| Crystal | Method | Remark | Electron barrier [eV] |
|---|---|---|---|
| P6/mmm LaGa2(0001) on F-43m GaP(111)B | ML-r²SCAN+rVV10 with HSE06 band edges | this method failed a lab check | 1.3 |
| film of Pnnm copper diselenide (010) on I4/mmm barium peroxide (001) | ML-r²SCAN+rVV10 with HSE06 band edges | this method failed a lab check | 2.9 |
| film of P-62m tantalum nitride (11-20) on I-42m copper cadmium tin sulfide (001) | ML-r²SCAN+rVV10 with HSE06 band edges | this method failed a lab check | 0.6 |
| film of Fm-3m tantalum nitride (100) on Im-3 iridium triphosphide (110) | ML-r²SCAN+rVV10 with HSE06 band edges | this method failed a lab check | 1.2 |
| film of Ibam V6Si5(110) on Pnma germanium selenide (100) | ML-r²SCAN+rVV10 with HSE06 band edges | this method failed a lab check | 0.5 |
| film of Pm-3m ScRh3(111) on Pnnm calcium bromide (010) | ML-r²SCAN+rVV10 with HSE06 band edges | this method failed a lab check | 2.6 |
| film of R-3m PdCoO2(01-12) on Fm-3m strontium sulfide (100) | ML-r²SCAN+rVV10 with HSE06 band edges | this method failed a lab check | 1.9 |
| film of Cmcm zirconium monosilicide (010) on Fm-3m magnesium oxide (100), lattice match 2 | ML-r²SCAN+rVV10 with HSE06 band edges | this method failed a lab check | 3.7 |
| P63/mmc Ti2AlC(0001) on P21/m ZrSe3(001) | ML-r²SCAN+rVV10 with HSE06 band edges | this method failed a lab check | -0.1 |
| Fm-3m Ir(111) on R-3m CuInO2(01-12) | ML-r²SCAN+rVV10 with HSE06 band edges | this method failed a lab check | 0.6 |
| film of P-62m tantalum nitride (10-10) on Fm-3m sodium selenide (111) | ML-r²SCAN+rVV10 with HSE06 band edges | this method failed a lab check | 0.1 |
| film of Fm-3m copper(110) on P42/nmc zirconia(100) | ML-r²SCAN+rVV10 with HSE06 band edges | this method failed a lab check | 1.7 |
| film of P63/mmc niobium gallium carbide (0001) on F-43m indium phosphide (111)A, lattice match 2 | ML-r²SCAN+rVV10 with HSE06 band edges | this method failed a lab check | 0.5 |
| film of Im-3m potassium(100) on Cmcm tin selenide (010) | ML-r²SCAN+rVV10 with HSE06 band edges | this method failed a lab check | -0.3 |
| film of I4/mcm ditantalum boride (001) on Cmc21 aluminum tetraoxycarbide (010) | ML-r²SCAN+rVV10 with HSE06 band edges | this method failed a lab check | 1.7 |
| film of Pm-3m SrHg(110) on P4/nmm actinium oxychloride (001) | ML-r²SCAN+rVV10 with HSE06 band edges | this method failed a lab check | 0.9 |
| film of P21/m zirconium tritelluride (001) on Fm-3m calcium sulfide (100) | ML-r²SCAN+rVV10 with HSE06 band edges | this method failed a lab check | 2.8 |
| film of Fm-3m silver(111) on Pbam calcium orthostannate (010) | ML-r²SCAN+rVV10 with HSE06 band edges | this method failed a lab check | 1.5 |
| film of P-62m tantalum nitride (10-11) on P42/mnm tin dioxide (101) | ML-r²SCAN+rVV10 with HSE06 band edges | this method failed a lab check | -0.2 |
| film of P63/mmc zirconium(10-11) on Fm-3m calcium selenide (100) | ML-r²SCAN+rVV10 with HSE06 band edges | this method failed a lab check | 0.3 |
| film of Pm-3m nickel monoaluminide (110) on P4/nmm lanthanum oxyfluoride (101) | ML-r²SCAN+rVV10 with HSE06 band edges | this method failed a lab check | 3.0 |
| film of Pm-3m ruthenium aluminide (110) on R-3m boron subphosphide (10-11), lattice match 2 | ML-r²SCAN+rVV10 with HSE06 band edges | this method failed a lab check | 1.5 |
| film of Pm-3m TmTl(100) on I41/amd BaCu2O2(001) | ML-r²SCAN+rVV10 with HSE06 band edges | this method failed a lab check; 4f levels left out | 0.3 |
| film of Fm-3m nickel disilicide (111) on I4/mmm bismuth oxyselenide (112) | ML-r²SCAN+rVV10 with HSE06 band edges | this method failed a lab check | -0.6 |